A fitted model's guesses for possibly hypothetical materials

[ML-r2SCAN+rVV10] CaO/SiO2-doped HfO2 glass (17 mol% CaO and 5 mol% SiO2) (remark: a learned potential made the glass): energy of formation ΔEf = -3.66 eV atom⁻¹
[ML-r2SCAN+rVV10] Zr0.69Si0.31O1.63N0.24 glass (remark: a learned potential made the glass): energy of formation ΔEf = -3.15 eV atom⁻¹
[ML-r2SCAN+rVV10] amorphous Pd68Si19P13 oxide (remark: a learned potential made the glass): energy of formation ΔEf = -1.56 eV atom⁻¹
[ML-r2SCAN] glassy Co60P32Al8 (remark: a learned potential made the glass): energy of formation ΔEf = -0.30 eV atom⁻¹
[ML-r2SCAN+rVV10] Al2O3-TeO2-TiO2 glass (31.6 mol% Al2O3 and 9.2 mol% TiO2, balance TeO2) (remark: a learned potential made the glass): energy of formation ΔEf = -2.17 eV atom⁻¹
[ML-r2SCAN+rVV10] HfO2-MgO-ZrO2 glass (26 mol% MgO and 12 mol% ZrO2, balance HfO2) (remark: a learned potential made the glass): energy of formation ΔEf = -3.58 eV atom⁻¹
[ML-r2SCAN] glassy Fe71P15B14 (remark: a learned potential made the glass): energy of formation ΔEf = -0.08 eV atom⁻¹
[ML-r2SCAN+rVV10] SiO2-HfO2-MgO glass (15 mol% HfO2 and 11 mol% MgO, balance SiO2) (remark: a learned potential made the glass): energy of formation ΔEf = -3.06 eV atom⁻¹